Surrogate-model predictions

Compound & Space group & Case & Method & Result \\
\hline
wurtzite AlN & - & Fe_Al-V_N complex & estimated HSE06 & neutral binding energy 2.61 eV \\
silicon & - & S on Si's site next to interstitial Co & ML-HSE06 & pair binding energy at total charge +1 0.9 eV \\
monoclinic ZrO2 & P21/c & W on the Zr sublattice and one In atom in place of a host Zr atom on neighbouring sites & ML-HSE06 & binding energy (positive if they attract) (In_Zr(-1) + W_Zr(0) → In_Zr–W_Zr(-1)) 0.11 eV \\
β-Ga2O3 & - & C substituting for O paired with Te in place of one O atom & ML-predicted HSE06 & complex binding energy for total charge 0 1 eV \\